ML-r2SCAN+U, with HSE06's ε∞ gives Ti3Co5Cu6Rh4O20 (C2) a static dielectric constant κ of 13.6. ML-HSE06 predicts that Li on Ca's site in Ca3Al2Si3O12 (Ia-3d) (remark: further charges may be stable) has an acceptor level (0/-) above Ev of 0.91 eV. ML-r2SCAN+rVV10 with HSE06 band edges predicts that Co2Al9(001) on Ge2ON2(100) (remark: this method failed a lab check) has an Ec − EF at the interface of 1.30 eV. ML-HSE06 on a learned potential's paths gives V(Se) migration in Ba4Te3Se (Pmmm) (ion charge: -2, path: the easiest) a migration barrier Em of 1.77 eV. ML-r2SCAN with hybrid band edges gives the InAs/Si0.6Al0.4O1.8 interface (remark: a learned potential made the glass; this method failed a lab check) a conduction band lineup (Si0.6Al0.4O1.8 measured from InAs) of 4.83 eV. ML-r2SCAN predicts that the (110) face of LaAgHfSe4 (P4122) has an ionization potential of 5.51 eV. ML-r2SCAN+rVV10 with HSE06 band edges gives AgMg(110) bonded to LiTaO3(10−10) an Ec − EF at the interface of 0.73 eV. ML-r2SCAN+rVV10 predicts that a-ZrO2–ZnO (65 mol% ZrO2, 35 mol% ZnO) (remark: a learned potential made the glass) has a density (d) of 5.54 g/cm³. ML-HSE06 predicts that the (110) face of MnGaF5 (P-43m) (from the bulk band edges) has an ionization potential of 8.61 eV. ML-r2SCAN+rVV10 with HSE06 band edges gives the Th2N2Te(103)/PtS(101) heterointerface a valence band lineup (Th2N2Te measured from PtS) of 0.21 eV. ML-r2SCAN+rVV10 with HSE06 band edges gives Li on the Mg site (LiMg) in MgCd3Te4 (Amm2) (optimal growth conditions for forming the defect) (remark: further charges may be stable) a formation energy ΔEf with the Fermi level at the center of the bandgap of 0.19 eV. ML-r2SCAN+rVV10 predicts that Mo(110) bonded to B-terminated NbB2(0001) (remark: this method failed a lab check) has an interfacial work of separation of 5.53 J/m². ML-r2SCAN and r2SCAN+rVV10 gives InCoSi4SnAsP3 (P1) a high-frequency dielectric constant ε∞ of 16.3. ML-r2SCAN predicts that La6ZnIn (P-6m2) has a predicted band gap of 0.00 eV. ML-r2SCAN gives Sc2AgGa2 (C2/m) a bulk modulus B0 of 88 GPa. ML-r2SCAN gives BaAgHO2 (P2/c) a bulk modulus B0 of 50.7 GPa.